Surrogate-model predictions

1. α-Al2O3 [R-3c], Be on Al's site next to interstitial Ni: ML-predicted HSE06 hybrid DFT binding energy E<sub>b</sub> for (Be<sub>Al</sub>-Ni<sub>i</sub>)<sup>••</sup> from Be<sub>Al</sub><sup>×</sup> + Ni<sub>i</sub><sup>••</sup> (positive if bound) 1.91 eV
2. Hf1 O4 Zr1 [No. 7], Ta<sub>Hf</sub>-C<sub>i</sub> pair, ordered alloy phase: ML-HSE06 hybrid DFT binding energy E<sub>b</sub> for (Ta<sub>Hf</sub>-C<sub>i</sub>)′ from Ta<sub>Hf</sub><sup>•</sup> + C<sub>i</sub>′′ (positive if bound) 1.02 eV